Machine-learning estimates, not calculations

Pnnm NiSb2(010) on Pnma Sr2Ge(100) by ML-estimated r2SCAN+rVV10 (remark: this method failed a lab check: work of separation) → ideal work of separation 1.5 J m⁻²
cubic SiGe (110)/rhombohedral Y₆WO₁₂ (11-20) interface by ML-estimated r2SCAN+rVV10 → ideal work of separation 1.07 J m⁻²
NiAl (110)/thortveitite-structured Sc₂Si₂O₇ (110) stack by ML-estimated r2SCAN+rVV10 (remark: this method failed a lab check: a work of adhesion's change between two substrates) → ideal work of separation 0.78 J m⁻²
tetragonal TaP (001)/orthorhombic Fe₃Al₂Si₄ (021) interface by ML-estimated r2SCAN+rVV10 → ideal work of separation 4.59 J m⁻²
cubic ScAl₃ (100)/cubic Sc₃InN (100) interface by ML-estimated r2SCAN+rVV10 → ideal work of separation 2.51 J m⁻²
cubic NiAl (110)/tetragonal CaHBr (001) interface by ML-estimated r2SCAN+rVV10 (remark: this method failed a lab check: work of separation) → ideal work of separation 0.23 J m⁻²
cubic ZrB₁₂ (111)/cubic Ag (111) interface by ML-estimated r2SCAN+rVV10 → ideal work of separation 2.25 J m⁻²
tetragonal NaMgAs (001)/cubic CaSe (100) interface by ML-estimated r2SCAN+rVV10 → ideal work of separation 0.73 J m⁻²
cubic ThTe (110)/orthorhombic HfGeTe₄ (010) interface by ML-estimated r2SCAN+rVV10 (remark: this method failed a lab check: work of separation) → ideal work of separation 0.92 J m⁻²
cubic TaN (100)/cubic PdAs₂ (100) interface by ML-estimated r2SCAN+rVV10 → ideal work of separation 2.35 J m⁻²
tetragonal InGaSb₂ (100) [zincblende (110)]/tetragonal CuInTe₂ (103) interface by ML-estimated r2SCAN+rVV10 → ideal work of separation 0.7 J m⁻²
cubic InTe (100)/cubic Na₃OCl (100) interface by ML-estimated r2SCAN+rVV10 (remark: this method failed a lab check: work of separation) → ideal work of separation 1.28 J m⁻²
I4/mmm HfH2(101) on I-42d MgGeP2(001) by ML-estimated r2SCAN+rVV10 (remark: this method failed a lab check: work of separation) → ideal work of separation 2.19 J m⁻²
cubic NiAl (110)/cubic HfRu (111) interface by ML-estimated r2SCAN+rVV10 → ideal work of separation 4.12 J m⁻²
orthorhombic Sb₂S₃ (100)/tetragonal CaHCl (001) interface by ML-estimated r2SCAN+rVV10 → ideal work of separation 0.23 J m⁻²
orthorhombic Ag₂BaSnSe₄ (001)/cubic Cs₂ZrCl₆ (110) interface by ML-estimated r2SCAN+rVV10 → ideal work of separation 0.17 J m⁻²
Immm Nb3B4(001) on Fm-3m Au(110) by ML-estimated r2SCAN+rVV10 → ideal work of separation 3.57 J m⁻²
cubic PtIn₂ (110)/cubic LuMg (110) interface by ML-estimated r2SCAN+rVV10 → ideal work of separation 2.5 J m⁻²
cubic YB₆ (111)/cubic CdF₂ (111) interface by ML-estimated r2SCAN+rVV10 (remark: this method failed a lab check: work of separation) → ideal work of separation 1.1 J m⁻²
cubic TaIr₃ (100)/tetragonal PbClF (001) interface by ML-estimated r2SCAN+rVV10 (remark: this method failed a lab check: work of separation) → ideal work of separation 0.81 J m⁻²
tetragonal TaP (001)/hexagonal La (0001) interface by ML-estimated r2SCAN+rVV10 → ideal work of separation 3.52 J m⁻²
Cmc21 Si2N2O(100) on P63/mmc LiO(0001) by ML-estimated r2SCAN+rVV10 → ideal work of separation 1.16 J m⁻²
Pb (001)/pseudobrookite-structured Ta₃N₅ (110) stack by ML-estimated r2SCAN+rVV10 (remark: this method failed its lab check) → ideal work of separation 0.65 J m⁻²
cubic ZnGa₂O₄ (111)/cubic Cu₂O (111) interface by ML-estimated r2SCAN+rVV10 → ideal work of separation 1.89 J m⁻²
tetragonal W₂B (211)/tetragonal AgLaOS (001) interface by ML-estimated r2SCAN+rVV10 (remark: this method failed a lab check: work of separation) → ideal work of separation 2.29 J m⁻²
cubic Ir₃Ge₇ (100)/cubic MgRh₂O₄ (100) interface by ML-estimated r2SCAN+rVV10 (remark: this method failed a lab check: work of separation) → ideal work of separation 3.35 J m⁻²
rhombohedral Y₆WO₁₂ (10-11)/rhombohedral RbTmO₂ (10-14) interface by ML-estimated r2SCAN+rVV10 → ideal work of separation 1.22 J m⁻²
Pt₃Sn (111)/antifluorite-structured Li₂O (110) stack by ML-estimated r2SCAN+rVV10 (remark: this method failed a lab check: a work of adhesion's change between two substrates) → ideal work of separation 1.17 J m⁻²
Fd-3m ZrMo2(110) on F-43m SiC(110) by ML-estimated r2SCAN+rVV10 (remark: this method failed a lab check: work of separation) → ideal work of separation 4.43 J m⁻²
La (111)/B-type pentoxide-structured Nb₂O₅ (111) stack by ML-estimated r2SCAN+rVV10 (remark: this method failed a lab check: a work of adhesion's change between two substrates) → ideal work of separation 2.57 J m⁻²
cubic Al (100)/monoclinic MoO₂ (010) interface by ML-estimated r2SCAN+rVV10 → ideal work of separation 2.46 J m⁻²
hexagonal ZrTe (10-10)/trigonal Ag₂BaS₂ (0001) interface by ML-estimated r2SCAN+rVV10 (remark: this method failed a lab check: work of separation) → ideal work of separation 0.59 J m⁻²